A fitted model's guesses for known or invented materials (not calculations)

ML-r²SCAN+rVV10 with HSE06 band edges run on monolayer WS2 on Fe(110) (remark: this method failed a lab check) finished: electron Schottky barrier = 0.78 eV
ML-r²SCAN+rVV10 with HSE06 band edges run on 1L-PbI2 on a Ni(100) electrode (remark: this method failed a lab check) finished: electron Schottky barrier = 1.00 eV
ML-r²SCAN+rVV10 with HSE06 band edges run on monolayer α-In2Se3 (tetrahedral In down) on ZrSiS (remark: this method failed a lab check) finished: electron Schottky barrier = 0.77 eV
ML-r²SCAN+rVV10 with HSE06 band edges run on monolayer SnSe on Sn(101) (remark: this method failed a lab check) finished: electron Schottky barrier = 0.74 eV
ML-r²SCAN+rVV10 with HSE06 band edges run on 1L-BiOBr on a NiSi2(110) electrode (remark: this method failed a lab check) finished: electron Schottky barrier = -0.19 eV
ML-r²SCAN+rVV10 with HSE06 band edges run on 1L-BiOCl on a Pd(110) electrode (remark: this method failed a lab check) finished: electron Schottky barrier = 0.01 eV
ML-r²SCAN+rVV10 with HSE06 band edges run on 1L-HfSe2 on a Ca2N electrode (remark: this method failed a lab check) finished: electron Schottky barrier = 0.07 eV
ML-r²SCAN+rVV10 with HSE06 band edges run on 1L-PtS2 on a Ru(0001) electrode (remark: this method failed a lab check) finished: electron Schottky barrier = 1.26 eV
ML-r²SCAN+rVV10 with HSE06 band edges run on monolayer PdS2 on TaC(100) (remark: this method failed a lab check) finished: electron Schottky barrier = 0.62 eV
ML-r²SCAN+rVV10 with HSE06 band edges run on 1L-arsenene on a HfN(100) electrode (remark: this method failed a lab check) finished: electron Schottky barrier = 0.44 eV
ML-r²SCAN+rVV10 with HSE06 band edges run on 1L-GeSe on a PdTe2 electrode (remark: this method failed a lab check) finished: electron Schottky barrier = 1.30 eV
ML-r²SCAN+rVV10 with HSE06 band edges run on 1L-GaTe on an As(01-12) electrode (remark: this method failed a lab check) finished: electron Schottky barrier = 0.82 eV
ML-r²SCAN+rVV10 with HSE06 band edges run on 1L-GeS on a PtTe2 electrode (remark: this method failed a lab check) finished: electron Schottky barrier = 1.18 eV
ML-r²SCAN+rVV10 with HSE06 band edges run on monolayer Sb2Te3 on W(111) (remark: this method failed a lab check) finished: electron Schottky barrier = -0.12 eV
ML-r²SCAN+rVV10 with HSE06 band edges run on 1L-WSSe (S side down) on an In(101) electrode (remark: this method failed a lab check) finished: electron Schottky barrier = 0.25 eV
ML-r²SCAN+rVV10 with HSE06 band edges run on monolayer BiOBr on Al(110) (remark: this method failed a lab check) finished: electron Schottky barrier = -0.51 eV